Properties predicted by machine learning for possibly hypothetical materials (not calculations).

Formula; Space group; Method; Result
hexagonal Ti2Co3Cu3; No. 194; ML-r²SCAN; largest local moment 1.4 Bohr magnetons
trigonal Fe6MnAl; No. 164; ML-r²SCAN; colour parameter L* 80
monoclinic LaPtTaO6; No. 13; ML-r²SCAN; energy difference between the first and second conduction bands 0.1 eV
CaPdSn3; I4mm; ML-r²SCAN; ΔE_f with SOC -0.4 eV per atom